Estimates, from a fitted model

ML-estimated enthalpy of formation [eV per atom]:
Pd2DyCl7, -1.41
EuOF, -3.81
CoV, -0.18
Zn13Er, -0.20
NiSi3, -0.21
Mo0.62Pt1.38, -0.27
MgAs2, -0.41
SnGa3, -0.04